Estimated by a model fitted to DFT

We ran estimated HSE06 on F on O's site next to interstitial vanadium (V, which isn't a vacancy) in rutile SnO2 in P42/mnm (remark: shallow levels aren't counted) and found that its transition level below conduction band (+2/+1) is 0.51 eV.
We ran ML-HSE06 on Mg at a site normally held by Zr and Ti on the Hf sublattice side by side in HfZrO4 in Pc (an ordered alloy) (remark: shallow levels aren't counted) and found that its transition level below conduction band (-3/-4) is 0.17 eV.
We ran estimated HSE06 on a complex of C in place of one In atom and a F interstitial in bixbyite In2O3 in Ia-3 (remark: shallow levels aren't counted) and found that its +2/+1 level below the conduction band minimum is 2.43 eV.
We ran ML-HSE06 on an interstitial K atom directly beside Ag substituting for Si in β-Si3N4 (remark: shallow levels aren't counted) and found that its transition level below conduction band (-1/-2) is 3.48 eV.